According to ML-r2SCAN+rVV10 with HSE06 band edges, Rh (100) (Fm-3m) on top of GeAsSe (001) (Pnna) (remark: this method failed a lab check) has an n-type Schottky barrier of 1.29 eV.
According to ML-r2SCAN+rVV10 with HSE06 band edges, LaCd (110) (Pm-3m) on top of Dy2O3 (110) (Ia-3) (remark: this method failed a lab check; 4f levels left out) has an n-type Schottky barrier of 0.96 eV.